Estimated by a model fitted to DFT

| Compound | Theory | Remark | Work of separation W_sep [J/m^2] |
|---|---|---|---|
| cubic V(110) on a cubic Nb3Te(110) substrate | estimated r2SCAN+rVV10 | - | 4.93 |
| Pm-3m PdCu3(110) on Fm-3m CaF2(111) | estimated r2SCAN+rVV10 | this method failed a lab check: work of separation | 0.51 |
| tetragonal SrZnF4(101) on an orthorhombic SrBi2Ta2O9(110) substrate | estimated r2SCAN+rVV10 | - | 1.41 |
| P63/mmc Ti2GaN(0001) on P-6m2 MoC(10-10) | estimated r2SCAN+rVV10 | - | 6.72 |
| tetragonal Pt3Ge(112) on a tetragonal CuInS2(110) substrate | estimated r2SCAN+rVV10 | this method failed a lab check: work of separation | 1.52 |
| tetragonal Mo2B(211) on a cubic Rh(110) substrate | estimated r2SCAN+rVV10 | - | 5.36 |
| Fd-3m CoCr2O4(110) on Fm-3m CaS(100) | estimated r2SCAN+rVV10 | - | 1.13 |
| Y(0001) in contact with rock salt-type NbC(001) | estimated r2SCAN+rVV10 | this method has passed no lab check, and failed one on pairs that react | 2.86 |
| R-3c Zr3O(10-11) on Cmc21 Ca3Ti2O7(100) | estimated r2SCAN+rVV10 | this method failed a lab check: work of separation | 1.59 |
| tetragonal TiH2(112) on a cubic YNiSb(110) substrate | estimated r2SCAN+rVV10 | this method failed a lab check: work of separation | 2.24 |
| Co(0001) in contact with TiSi2(010) (C54 type) | estimated r2SCAN+rVV10 | this method has passed no lab check, and failed one on pairs that react | 3.82 |
| F-43m GaAs(110) on P-4m2 AlInP2(112) [zincblende (110)] | estimated r2SCAN+rVV10 | - | 1.85 |
| orthorhombic MgB7(010) on an orthorhombic LaScO3(100) substrate | estimated r2SCAN+rVV10 | - | 1.99 |
| In(101) on BiOCl(001) (matlockite structure) | estimated r2SCAN+rVV10 | this method failed a lab check: a work of adhesion's change between two substrates | 0.35 |
| cubic Si(100) on a tetragonal MgH2(100) substrate | estimated r2SCAN+rVV10 | - | 1.13 |
| trigonal PtSe2(0001) on a tetragonal In(110) substrate | estimated r2SCAN+rVV10 | - | 0.55 |
| cubic VN(100) on a hexagonal WN(10-10) substrate | estimated r2SCAN+rVV10 | - | 2.26 |
| tetragonal Nb3B2(110) on a trigonal Sc2C(0001) substrate | estimated r2SCAN+rVV10 | - | 3.76 |
| R-3m MoB2(10-14) on R-3m PtCoO2(0001) | estimated r2SCAN+rVV10 | - | 5.18 |
| cubic VRh3(100) on a cubic Cs(110) substrate | estimated r2SCAN+rVV10 | - | 1.14 |
| orthorhombic W2C(101) on a cubic Ti2C(111) substrate | estimated r2SCAN+rVV10 | - | 5.07 |
| orthorhombic Cu3Sn(100) on a cubic V(100) substrate | estimated r2SCAN+rVV10 | - | 3.2 |
| cubic KBr(110) on a cubic ScPdSb(110) substrate | estimated r2SCAN+rVV10 | - | 0.89 |
| P63/mcm Ti5Si3(10-10) on Cmc21 WP2(010) | estimated r2SCAN+rVV10 | - | 3.34 |
| Pt(001) in contact with N-ended antiperovskite-type Ti3AlN(111) | estimated r2SCAN+rVV10 | this method has passed no lab check, and failed one on pairs that react | 4.73 |
| P63/mmc Pt2Si3(0001) on Fm-3m Ir(110) | estimated r2SCAN+rVV10 | - | 4.62 |
| orthorhombic CrB4(001) on a hexagonal MoTe2(0001) substrate | estimated r2SCAN+rVV10 | this method failed a lab check: work of separation | 0.91 |
| hexagonal TaSi2(0001) on a trigonal Ag2F(10-10) substrate | estimated r2SCAN+rVV10 | - | 2.34 |
| cubic CoSi(110) on an orthorhombic SiSe2(010) substrate | estimated r2SCAN+rVV10 | this method failed a lab check: work of separation | 0.32 |
| Pm-3m TiRe(110) on P6/mmm YCu5(0001) | estimated r2SCAN+rVV10 | - | 3.94 |
| Fm-3m Au(100) on I-4 ZnAl2Te4(100) | estimated r2SCAN+rVV10 | this method failed a lab check: work of separation | 0.97 |
| cubic HfMo2(111) on a cubic CeO2(110) substrate | estimated r2SCAN+rVV10 | this method failed a lab check: work of separation | 2.6 |